melt-quenched amorphous InGaOx (In:Ga = 53:47)
functional: ML-r2SCAN+rVV10
remark: a learned potential made the glass
E_form: -1.9 eV atom⁻¹

melt-quenched amorphous Ge0.36Te0.16Se0.48
functional: ML-r2SCAN+rVV10
remark: a learned potential made the glass
E_form: -0.1 eV atom⁻¹

melt-quenched amorphous silicon aluminum lanthanum oxynitride (Al/(Si+Al+La) = 0.15, La/(Si+Al+La) = 0.14, N/(N+O) = 0.28)
functional: ML-r2SCAN+rVV10
remark: a learned potential made the glass
E_form: -2.5 eV atom⁻¹

melt-quenched amorphous Ti0.8Zn0.12Si0.08O1.88
functional: ML-r2SCAN+rVV10
remark: a learned potential made the glass
E_form: -3.1 eV atom⁻¹

melt-quenched amorphous Mo0.22Te0.78
functional: ML-DFT (r2SCAN)
remark: a learned potential made the glass
E_form: -0.1 eV atom⁻¹

melt-quenched amorphous aluminum boron oxynitride (B/(Al+B) = 0.26, N/(N+O) = 0.19)
functional: ML-r2SCAN+rVV10
remark: a learned potential made the glass
E_form: -2.7 eV atom⁻¹

melt-quenched amorphous Ga0.52Si0.42Hf0.06O1.74
functional: ML-r2SCAN+rVV10
remark: a learned potential made the glass
E_form: -2.5 eV atom⁻¹

melt-quenched amorphous Te0.46Si0.3Y0.24O1.88
functional: ML-r2SCAN+rVV10
remark: a learned potential made the glass
E_form: -2.3 eV atom⁻¹

amorphous Si6Ge52Ti42
functional: ML-r2SCAN+rVV10
remark: a learned potential made the glass
E_form: -0.3 eV atom⁻¹

melt-quenched amorphous Al0.56Sr0.44O1.28
functional: ML-r2SCAN+rVV10
remark: a learned potential made the glass
E_form: -3.3 eV atom⁻¹

melt-quenched amorphous In0.23Sb0.12Te0.65
functional: ML-r2SCAN+rVV10
remark: a learned potential made the glass
E_form: -0.2 eV atom⁻¹

amorphous Co51Fe28B15Ga6
functional: ML-DFT (r2SCAN)
remark: a learned potential made the glass
E_form: 0.0 eV atom⁻¹